Machine-learning estimates, not calculations

At the ML-predicted r2SCAN+rVV10 level, P42/mnm IrO2(100) on P4mm BaTiO3(110) (remark: this method failed a lab check: work of separation) shows a work of separation of 2.18 J/m².
At the ML-predicted r2SCAN+rVV10 level, cubic SrTiO3(100) grown on orthorhombic AgCuS(010) shows a work of separation of 0.48 J/m².
According to ML-predicted r2SCAN+rVV10, orthorhombic Cu3Ge(001) grown on rhombohedral RbHoS2(10-11) (remark: this method failed a lab check: work of separation) has a work of separation of 0.72 J/m².
At the ML-predicted r2SCAN+rVV10 level, the ZnF2(110) (rutile structure)/Sn(100) interface (remark: this method failed a lab check: a work of adhesion's change between two substrates) shows a work of separation of 0.43 J/m².
At the ML-predicted r2SCAN+rVV10 level, cubic YbIn(111) grown on cubic C(110) (remark: this method failed a lab check: work of separation) shows a work of separation of 2.75 J/m².
According to ML-predicted r2SCAN+rVV10, Pm-3m MgPd(111) on Pm-3m SrTiO3(110) (remark: this method failed a lab check: work of separation) has a work of separation of 1.37 J/m².
At the ML-predicted r2SCAN+rVV10 level, Ag(111) on BaO(110) (rock salt structure) (remark: this method failed a lab check: a work of adhesion's change between two substrates) shows a work of separation of 0.78 J/m².
According to ML-predicted r2SCAN+rVV10, Fm-3m Ir(111) on P21/m Pt6Si5(001) has a work of separation of 4.62 J/m².